SnNaF3 -> ML-estimated ionization energy: 6.63 eV
The ML-estimated static dielectric constant ε(0) of La2SnCoO6 is close to 18.2.
Example 2.3. Bi10Se2.7Te0.3 [R-3m] has an ML-estimated compression modulus of 48.1 GPa.
ML-estimated elastic constant C11 (Hf0.03Zr0.97Br2.87): 22 GPa